Neural-network predictions for known or invented materials:

We ran ML-r2SCAN with HSE06 band edges on the point defect I_Se in CuAl₃P₂Se₂ (P-4m2) (remark: further charges may be stable) and found that its transition level above valence band (0/-1) is 1.73 eV. When the point defect K_Ba in barium difluoride (Fm-3m) is calculated with ML-hybrid DFT (HSE06) (remark: further charges may be stable), the transition level above valence band (0/-1) is 1.26 eV. We ran ML-r2SCAN with HSE06 band edges on Zn on Se's site in Zn4Cd3Se4S3 (P1) (remark: further charges may be stable) and found that its transition level above valence band (0/-1) is 2.16 eV. When C on O's site in InSiO3 (P-31m) is calculated with ML-hybrid DFT (HSE06) (remark: further charges may be stable), the transition level above valence band (0/-1) is 2.27 eV. When interstitial C in C14H15NO2S2 (P21) is calculated with ML-r2SCAN with HSE06 band edges (remark: further charges may be stable), the transition level above valence band (0/-1) is 3.05 eV. When the point defect Siᵢ in Sr₅Si₂N₆ (P-1) is calculated with ML-hybrid DFT (HSE06) (remark: further charges may be stable), the transition level above valence band (0/-1) is 2.11 eV. We ran ML-hybrid DFT (HSE06) on the point defect C_O in titanium(IV) oxide (Pbcn) (remark: further charges may be stable) and found that its transition level above valence band (0/-1) is 2.75 eV. We ran ML-DD-RSH-CAM on the point defect Hᵢ in Ta₂Pd₃Se₈ (Pbam) (remark: further charges may be stable) and found that its transition level above valence band (0/-1) is 1.12 eV. When a vanadium-for-lithium substitution in dilithium cyanamide (I4/mmm) is calculated with ML-DD-RSH-CAM (remark: further charges may be stable), the transition level above valence band (0/-1) is 5.73 eV. When the point defect V_P in Li₅SnP₃ (C2/c) is calculated with ML-r2SCAN with HSE06 band edges (remark: further charges may be stable), the transition level above valence band (0/-1) is 1.20 eV. When the point defect Li_Be in Be₂SnSiAs₄ (I-4) is calculated with ML-DD-RSH-CAM (remark: further charges may be stable), the transition level above valence band (0/-1) is 0.02 eV. When Si on Ca's site in Ca3HfZr2N6 (C2/m) is calculated with ML-hybrid DFT (HSE06) (remark: further charges may be stable), the transition level above valence band (0/-1) is 1.78 eV.